Approximate values from a learned model for known or invented materials (not calculations).

ML-r²SCAN+rVV10 run on amorphous Pd52Hf48 oxide (remark: a learned potential made the glass) finished: formation energy = -2.40 eV/atom
ML-HSE06+SOC run on junction between Ga₀.₂₅Al₀.₇₅As and Al₀.₃₁₂₅In₀.₆₈₇₅P, coherently strained to (001)-oriented GaAs (remark: this method failed a lab check) finished: electron barrier from the first layer into the second = 0.01 eV